Rough figures, taken from calculations and perturbed at random.

Q: What is the approximate r²SCAN dopant segregation energy (interface minus Ge bulk) for GaAs on Ge(110) with Sn incorporated on Ge sites at the interface (0.73×10¹⁴ per cm²)? A: about -0.1 eV.
The approximate r²SCAN number for the E_seg (relative to bulk In0.5Ga0.5As) of the In0.5Al0.5As/In0.5Ga0.5As(001) heterostructure with an interfacial As atom replaced by N (1.44×10¹⁴ per cm²) is -0.7 eV.
We consider the In0.5Al0.5As/In0.5Ga0.5As(001) heterostructure with an interfacial As atom replaced by Te (1.44×10¹⁴ per cm²), for which the approximate r²SCAN E_seg (relative to bulk In0.5Ga0.5As) is 0.08 eV.
For the E_seg (relative to bulk GaN) for H as an interstitial at the interface of In0.25Ga0.75N on GaN(0001) (0.95×10¹⁴ per cm²), the approximate r²SCAN value is about -0.6 eV.
Checked the approximate r²SCAN dopant segregation energy (interface minus Ge bulk) for thallium occupying Ge or Si lattice sites at the interface of germanium on (110)-oriented silicon (1.59×10¹⁴ per cm²) and got about -0.04 eV.
Evaluating the dopant segregation energy (interface minus Si bulk) for Te in place of Ge or Si at the interface of Si on Si0.75Ge0.25(001) (1.66×10¹⁴ per cm²) (remark: the alloy is an ordered stand-in) with approximate HSE gives -0.03 eV.
Q: What is the approximate HSE E_seg (relative to bulk In0.5Al0.5P) for the In0.5Al0.5P/In0.5Ga0.5P(001) heterostructure with an interfacial P atom replaced by Bi (1.55×10¹⁴ per cm²)? A: about -0.27 eV.
The approximate r²SCAN functional places the E_seg (relative to bulk GaAs) for the GaAs/Ge(001) heterojunction with O incorporated interstitially at the interface (0.78×10¹⁴ per cm²) (remark: a nearly equal site gives another shift) at -0.6 eV.
In the approximate r²SCAN description of thallium occupying Ge or Si lattice sites at the interface of germanium on (001)-oriented silicon (1.69×10¹⁴ per cm²), the dopant segregation energy (interface minus Ge bulk) is 0.06 eV.
Here the dopant segregation energy (interface minus Si bulk) for GaP on Si(001) with Ge incorporated on Si sites at the interface (1.69×10¹⁴ per cm²) is given by approximate HSE as -0.1 eV.
With exchange and correlation described by approximate r²SCAN, the E_seg (relative to bulk GaN) for Sn in place of Al or Ga at the interface of Al0.25Ga0.75N on GaN(0001) (0.95×10¹⁴ per cm²) is about -0.01 eV.
Density functional theory with approximate HSE puts the E_seg (relative to bulk GaAs) for Si in place of Al or Ga at the interface of Al0.5Ga0.5As on GaAs(001) (1.56×10¹⁴ per cm²) at 0.0 eV.
For Cu as an interstitial at the interface of AlAs on GaAs(001) (0.78×10¹⁴ per cm²), approximate r²SCAN gives the E_seg (relative to bulk AlAs) as 0.0 eV.
